Surrogate-model predictions

Within estimated DFT (r2SCAN), O migration by the vacancy mechanism in SiC (space group P63mc) (4H, on C's site, paired with a vacancy of C, charge +1) is found to have a migration barrier of 3.74 eV. C migration by the vacancy mechanism in La2O3 (space group P-3m1) (hexagonal, on O's site, paired with a vacancy of O, charge -2) was studied in estimated DFT (r2SCAN), where its migration barrier equals 2.16 eV. I migration by the interstitial mechanism in Si2N2O (space group Cmc21) (orthorhombic, charge -1) was studied in estimated DFT (r2SCAN), where its migration barrier equals 0.8 eV. Migration of the beryllium interstitial in tetragonal SnO (q = +2) was studied in ML-predicted DFT (r2SCAN), where its migration barrier equals 0.75 eV. Within ML-predicted DFT (r2SCAN), Al migration by the interstitial mechanism in ZnTe (space group F-43m) (zinc-blende, charge +1) is found to have a migration barrier of 0.86 eV. Migration of the lutetium interstitial in zincblende GaSb (q = +3) was studied in ML-estimated DFT (r2SCAN), where its migration barrier equals 1.36 eV. Within estimated DFT (r2SCAN), V_C-mediated Ti_C diffusion in diamond-cubic C (q = -1) is found to have a migration barrier of 7.91 eV.